We used a machine-learned model to estimate what the named method would give for every value below; these are not calculations or measurements. Some random noise has been added.

Note on the nearest-neighbour configuration of a vacant O site and one C atom in place of a host O atom in SnO2: neutral binding energy (referenced to the two isolated neutral defects, positive if pairing is favoured) with estimated HSE06 is 1.5 eV.
At the estimated HSE06 level, the binding energy for a single As atom replacing O directly beside substitutional Sb on the O site in bixbyite In2O3 (remark: all defects neutral) is -0.2 eV.
Applied to an interface holding 13.9 atoms of H per square nanometre between Pt(001) and α-cristobalite-type SiO2(101) (remark: this method failed a lab check: a work of adhesion's change between two substrates), estimated r2SCAN+rVV10 gives the film-substrate work of separation (including relaxation, with the impurity remaining on the surface where it is more stable) as about 0.6 J/m².
Using estimated HSE06, we find that the pair binding strength (energy by which the neutral pair lies below its separate neutral constituents) for a defect pair in GaP with a single Ga vacancy next to S occupying one P site is about 2.8 eV.
System: Si containing one Zr atom in an interstitial position attached to the vacancy-dopant cluster MgV; functional: estimated HSE06; trapping energy (energy released when the neutral cluster binds one more neutral interstitial): 3.1 eV.
The value we adopt for the estimated r2SCAN+rVV10 interfacial work of separation (both surfaces relaxed, impurity retained by the one that binds it more strongly) of Rh(111) on X1 oxyorthosilicate-type La2SiO5(100) with an amount of Cl equivalent to 2/3 ML between them (remark: this method failed a lab check: a work of adhesion's change between two substrates) is about 1.1 J/m².
With estimated r2SCAN, the segregation energy (final minus initial energy as the dopant leaves the semiconductor interior for the best interface site) for an interstitial Fe atom in the interfacial region of Co/Ge(110) (remark: an idealized interface) is -3.23 eV.
When Sb(0001) in contact with fluorite-type CaF2(111) across an interface containing Mg impurities at 1.4e15 cm⁻² (remark: not checked against measurements) is treated with estimated r2SCAN, the relaxed work of separation (cost per unit area of detaching the film, with the impurity on the more favourable face) is 0.47 J/m².
For the nearest-neighbour pair of an extra S atom between lattice sites and the Sr-on-Si substitution in zircon, ZrSiO4, the estimated HSE06 defect binding energy (pair and separate parts all uncharged, positive means bound) is about 4.3 eV.
Here the relaxed film-substrate work of separation for a film of Cu(111) on Al2O3(11-20) (corundum structure) with a sheet density of 7.5e14 H atoms per cm² at the interface (remark: this method failed a lab check: a work of adhesion's change between two substrates) is given by estimated r2SCAN+rVV10 as 1.1 J/m².
The estimated r2SCAN relaxed film-substrate work of separation for VSi-ended A15-type V3Si(001) coated with NiAl(110), with N at a coverage of 0.21 ML at the boundary (remark: not checked against measurements) is 2.6 J/m².
Checked the estimated r2SCAN best-site segregation energy (interface minus semiconductor interior) for the CaGe (CrB type)/Ge(001) heterointerface hosting one Zn atom in an interstitial position (remark: an idealized interface) and got about -1.3 eV.
The predicted neutral-pair binding energy (positive when the pair is more stable than its separate neutral parts) for the Li_i defect directly beside one Pd atom in place of a host Si atom in SiGe, ordered as zinc blende (the real alloy is random), using estimated HSE06, is 1.6 eV.
Using estimated HSE06, we find that the neutral-pair binding energy for Ag substituting for Y paired with substitutional Te on the O site at nearest-neighbour distance in bixbyite Y2O3 is 2.95 eV.
At the estimated HSE06 level, the interstitial detachment energy (cost of moving the added interstitial far from the cluster, all species neutral) for one Na atom in an interstitial position added to a vacant site bordered by four Be in substitutional positions in Si is about 3.0 eV.
Property: trapping energy (energy released when the neutral cluster binds one more neutral interstitial); system: the W interstitial attached to a cluster of two P substituted next to a vacancy in Ge; estimated HSE06 value: 3.6 eV.
For the Au interstitial and an interstitial Cl atom side by side in AlN (P63mc), the pair binding energy (neutral charge states, negative if unbound) at the estimated HSE06 level of theory is 1.1 eV.
